# Neural-network predictions (not simulated directly)

Formula	Symmetry	Functional	Rms Fermi velocity [×10⁵ m/s]
MnPdP4	No. 10	ML-DFT-r2SCAN	4.2
Y6CoRh	Pmn21	ML-DFT-r2SCAN	1.6
Y2Sc3Ge4B4	No. 5	ML-DFT-r2SCAN	4.0
Al6PtAu5	No. 10	ML-DFT-r2SCAN	11
SrPtPd	No. 11	ML-r²SCAN+rVV10	4.0
La3Pa6Al9Tl2Zn4	No. 14	ML-DFT-r2SCAN	1.7
Mn2Co4Ge2C	No. 69	ML-DFT-r2SCAN	2.7
In3Ga2Pd3	No. 8	ML-DFT-r2SCAN	8